ML-HSE06 predicts that monoclinic LiV2(PO4)3 has a predicted band gap of 2.84 eV. ML-r2SCAN+rVV10 predicts that monoclinic C5H6BiCl4P in Cc (remark: without LO-TO splitting) has a highest zone-center phonon frequency of 3099 cm-1. ML-r2SCAN+rVV10 gives bilayer InI3 (remark: this method failed a lab check) a work of separation of 0.185 J/m². ML-r2SCAN+rVV10 with HSE06 band edges predicts that monolayer HfS2 on Rh(111) (remark: this method failed a lab check) has an electron barrier of 0.55 eV. ML-r2SCAN gives a largely disordered PtSr electrode on amorphous Al2O3 (remark: a learned potential made the glass; this method failed a lab check) an effective work function of 3.28 eV. ML-r2SCAN gives triclinic Cu6CrO8 (0 0 1) in P-1 a surface energy of 0.68 J/m2. an ML model of a dielectric-dependent hybrid+SOC gives the junction between CaSnO3 and SrHf0.25Zr0.75O3, pseudomorphic on SrHfO3(001) (remark: this method failed a lab check) an electron barrier from the first layer into the second of 1.82 eV. ML-HSE06 predicts that orthorhombic Tb2MgS4 in Pca21 (remark: 4f levels left out) has a predicted band gap of 2.18 eV. ML-r2SCAN+rVV10 with HSE06 band edges gives a film of monoclinic PbTi3O7(001) on cubic Si(110), coincidence cell 2 a valence offset (film less substrate) of -2.07 eV. ML-r2SCAN+rVV10 gives Si42B31N27 glass (at.%, 2.415 g/cm3) (remark: a learned potential made the glass) a Young's modulus of 158 GPa. ML-r2SCAN predicts that rhombohedral DyTaC2 in R-3m (remark: without LO-TO splitting) has a highest zone-center phonon frequency of 664 cm-1. ML-r2SCAN+rVV10 predicts that (Al2O3)0.64(Ta2O5)0.26(Nb2O5)0.1 glass (remark: a learned potential made the glass) has a formation energy of -3.11 eV/atom. ML-r2SCAN, quasi-harmonic to first order gives MgTlBS4 in Cm a mean linear thermal expansion at 300 K by r2SCAN of 15.3 10⁻⁶/K. an ML model of a dielectric-dependent hybrid+SOC gives the junction between AgSb0.25Ta0.75O3 and KSb0.75Nb0.25O3, pseudomorphic on Ba0.5Pb0.5TiO3(001) (remark: this method failed a lab check) an electron barrier from the first layer into the second of -1.05 eV. ML-r2SCAN predicts that amorphous Al64Y22Si8Sc6 oxide (remark: a learned potential made the glass) has a predicted gap with tail states of 4.31 eV. ML-r2SCAN predicts that Zr and B on each other's sites in Zr6Zn23B in Fm-3m (charge: 0) has an energy to exchange two nearby atoms of 4.03 eV. ML-r2SCAN with HSE06 band edges gives AlGaN2(0001) covered by HfC (remark: this method failed a lab check) an electron barrier of 2.05 eV. ML-r2SCAN predicts that orthorhombic Ga6Pd (1 0 0) in Cmcm has a work function of 4.33 eV. ML-r2SCAN gives the (120) surface of Li3MnO4 in Pmn21 an ionization energy of 5.01 eV. ML-r2SCAN+rVV10 gives bilayer Bi4S3Se3 (remark: this method failed a lab check) a work of separation of 0.286 J/m². ML-r2SCAN predicts that Nb in Al at 850 K has a free energy of segregation to grain boundaries of -0.36 eV. ML-r2SCAN gives tetragonal LaHfAu2 in P4/mmm a plasma frequency of 4.60 eV. ML-HSE06 gives orthorhombic gallium(III) fluoride (GaF3) in Pnma a predicted band gap of 7.60 eV. ML-r2SCAN with HSE06's shift predicts that amorphous P25Te12Se63 (remark: a learned potential made the glass; this method failed a lab check) has a predicted Tauc gap of 1.34 eV.